These calculated values have been blurred a little, so none is exact.

Approximate DFT-r2SCAN segregation energy per defect for a Σ3(112) grain boundary in W with H in hole 3 and Si for its tight atom: -0.1 eV.
Modelling Mg on C's site next to S on C's site in C (Fd-3m) with approximate DFT-r2SCAN, one finds that the binding energy (positive if they attract) (Mg_C(-2) + S_C(0) → Mg_C–S_C(-2)) is 2.2 eV.
For CdZnTe2(100) (P-4m2) [zincblende (110)]/PbTi3O7(100) (P21/m), the valence offset (film less substrate) at the approximate r2SCAN+rVV10 with HSE06 band edges level of theory is about 1.54 eV.
For interstitial hydrogen at the interface of germanium grown on (111)-oriented silicon (1.95×10¹⁴ cm⁻²), the energy relative to the main interface site (as an interstitial, in the interface) expected from approximate DFT-r2SCAN is about -0.02 eV.
For sample 3 of the contact of amorphous Ni0.50Si0.50 on silicon with Si replaced by Sb at plane 3, site 1 (4 Si neighbours), we find the approximate r2SCAN (VASP, relaxed, k points: 4, spin orbit: False) segregation energy from the bulk to be -0.51 eV.
For aluminum substituting for hafnium neighboring strontium substituting for hafnium in monoclinic hafnium dioxide (No. 14) (remark: the host may rearrange around Al_Hf–Sr_Hf(0); the host may rearrange around Al_Hf–Sr_Hf(-1)), the transition level above valence band (0/-1) at the approximate PBE0 level of theory is about 0.74 eV.
In this work, the electron barrier from the lower sheet into the upper for a bilayer with WSeTe on top of W0.75Mo0.25S2 at the approximate r2SCAN+rVV10 with HSE06 band edges level is about 0.9 eV.
Note that the approximate r2SCAN+rVV10 with HSE06 band edges hole barrier from the lower sheet into the upper for a bilayer with ZrNBr on top of WS2 (remark: this method failed a lab check: barrier for holes) is 1.39 eV.
For the transition level above valence band (0/-1) of gallium substituting for silicon neighboring titanium substituting for silicon in 4H-silicon carbide, approximate DFT-r2SCAN yields about -0.13 eV.
For a system consisting of substitutional Ga on Ge site 5 of plane 3, with 2 Ge and 2 Si nearest neighbors, in wide sample 7 of an amorphous Ti0.50(Si,Ge)0.50 contact to Si0.5Ge0.5, the approximate HSE06 + SOC (Ansatz) segregation energy from the bulk is about -0.10 eV.
Within approximate r2SCAN+rVV10 with HSE06 band edges, the electron barrier from the lower sheet into the upper for PtS2 on PtTeS comes to 1.27 eV.
The table lists the approximate DFT-HSE06 metastable transition level above valence band (+2/+1) for N on O's site next to a vacancy of O in anatase TiO2 (I41/amd) (remark: N_O–v_O(+1) is lower with its parts further apart; a level of N_O–v_O may be missing) as about 1.99 eV.
The work of separation that approximate r2SCAN+rVV10 assigns to VN(100) (Fm-3m) with a TaB2(10-11) (P6/mmm) overlayer is about 1.60 J/m².
